Estimates for ideal, clean interfaces

Task: estimate the surrogate r2SCAN+rVV10 result for the B-terminated NbB₂(0001)–CuPd(110) interface (remark: this method has passed no lab check, and failed one on pairs that react).
Answer: work of separation 3.68 J/m²

Task: estimate the surrogate r2SCAN+rVV10 result for Pbam PbZrO3(001) on Pa-3 PtAs2(100).
Answer: work of separation 1 J/m²

Task: estimate the surrogate r2SCAN+rVV10 result for a TiAl₃(001)/ZnGa₂Te₄(100) stack (remark: this method failed a lab check: work of separation).
Answer: work of separation 1.28 J/m²

Q: What does surrogate r2SCAN+rVV10 give for an Ir₂P(100)/cubic C(100) stack (remark: this method failed a lab check: work of separation)?
A: The work of separation is 6.55 J/m².

Task: estimate the surrogate r2SCAN+rVV10 result for a TiGa₃(001)/TiRe(100) stack.
Answer: work of separation 4.65 J/m²

Task: estimate the surrogate r2SCAN+rVV10 result for a RbLuSe₂(101̄1)/RbLaS₂(101̄1) stack.
Answer: work of separation 0.52 J/m²

Q: What does surrogate r2SCAN+rVV10 give for the rutile-structured TiO₂(100)–CuAu(101) interface (remark: this method failed a lab check: a work of adhesion's change between two substrates)?
A: The work of separation is 0.68 J/m².

Task: estimate the surrogate r2SCAN+rVV10 result for a BAs(100)/Cs₂P₃(001) stack.
Answer: work of separation 0.54 J/m²

Q: What does surrogate r2SCAN+rVV10 give for a cubic GeTe(110)/Rb₂PtCl₆(110) stack?
A: The work of separation is 0.25 J/m².

Task: estimate the surrogate r2SCAN+rVV10 result for the ZnO(101̄0)–RuAl(110) interface (remark: this method failed a lab check: a work of adhesion's change between two substrates).
Answer: work of separation 1.92 J/m²

Q: What does surrogate r2SCAN+rVV10 give for Fm-3m Na2S(110) on Cmcm BaZnOS(110)?
A: The work of separation is 0.99 J/m².

Task: estimate the surrogate r2SCAN+rVV10 result for C2/m Pt3Si(110) on P212121 BaGeO3(001) (remark: this method failed a lab check: work of separation).
Answer: work of separation 1.18 J/m²

Q: What does surrogate r2SCAN+rVV10 give for a CuAl₂(211)/AuZn(110) stack?
A: The work of separation is 2.35 J/m².

Q: What does surrogate r2SCAN+rVV10 give for I4/mcm CuAl2(101) on P42/mnm MgTa2O6(100) (remark: this method failed a lab check: work of separation)?
A: The work of separation is 0.93 J/m².

Task: estimate the surrogate r2SCAN+rVV10 result for a LaZn(110)/YIr₂(110) stack.
Answer: work of separation 3.67 J/m²

Q: What does surrogate r2SCAN+rVV10 give for a TiB₂(0001)/CuRhO₂(112̄0) stack (remark: this method failed a lab check: work of separation)?
A: The work of separation is 5.93 J/m².

Q: What does surrogate r2SCAN+rVV10 give for a Pd₂Si(0001)/GaGeTe(0001) stack (remark: this method failed a lab check: work of separation)?
A: The work of separation is 0.75 J/m².

Task: estimate the surrogate r2SCAN+rVV10 result for a GeSe(001)/Sr₃V₂O₈(011̄2) stack.
Answer: work of separation 0.45 J/m²

Q: What does surrogate r2SCAN+rVV10 give for a HfH₂(112)/K₂PdCl₄(001) stack (remark: this method failed a lab check: work of separation)?
A: The work of separation is 1.49 J/m².

Q: What does surrogate r2SCAN+rVV10 give for a SrPd₂(110)/TiSi₂(021) [Cmcm] stack?
A: The work of separation is 3.18 J/m².

Task: estimate the surrogate r2SCAN+rVV10 result for a MgCu₂(100)/Pd₃Sn(100) stack.
Answer: work of separation 3.29 J/m²

Task: estimate the surrogate r2SCAN+rVV10 result for a Zr₅Ge₃(101̄0)/ThNiSn(110) stack (remark: this method failed a lab check: work of separation).
Answer: work of separation 2.87 J/m²

Q: What does surrogate r2SCAN+rVV10 give for a Li(110)/AlGaAs₂(100) [zincblende (110)] stack (remark: this method failed a lab check: work of separation)?
A: The work of separation is 1.53 J/m².

Task: estimate the surrogate r2SCAN+rVV10 result for a MgH₂(110)/MoSe₂(0001) stack.
Answer: work of separation 0.27 J/m²